Pb3Lu4La2Se12 in No. 8 by ML-HSE06 → static dielectric constant 32.4